Machine-learning estimates, not calculations

At the ML-predicted HSE06 level, a nearest-neighbor pair of phosphorus substituting for oxygen and substitutional beryllium on the silicon sublattice in α-quartz SiO2 shows a binding energy (positive if they attract) (Fermi level at the conduction band's bottom) of -1.36 eV.
At the ML-HSE06 level, substitutional Be on the Ga sublattice next to a Ca_Ga substitution in zinc-blende GaSb shows a binding energy of the -2 complex of -0.11 eV.
At the ML-estimated HSE06 level, substitutional Re on the Ga sublattice beside Mg on the Ga site in β-Ga2O3 (C2/m) shows a binding energy (positive if they attract) (Fermi level at the conduction band's bottom) of 0.06 eV.
According to ML-predicted HSE06, Nb on Zr's site next to Sn on Zr's site in monoclinic ZrO2 (P21/c) has a binding energy (positive if they attract) (between neutral defects) of 0.04 eV.
According to ML-predicted HSE06, an extra, interstitial Mn atom beside N replacing a Si atom in silicon has a binding energy (positive if they attract) (between neutral defects) of 2.29 eV.
At the surrogate HSE06 level, P substituting for Hf immediately neighbouring an extra Fe atom between lattice sites in HfO2 (Pca21) shows a complex binding energy, P_Hf(+1) + Fe_i(+3) → P_Hf–Fe_i(+4) of 0.5 eV.
At the surrogate HSE06 level, Sc on Si's site next to interstitial Be in 4H-SiC shows a binding energy (positive if they attract) (Sc_Si(-1) + Be_i(0) → Sc_Si–Be_i(-1)) of 0.54 eV.
According to ML-HSE06, the Zr_Ti-Be_i pair in rutile TiO2 has a binding energy evaluated at the host's own trapped hole's level of -0.04 eV.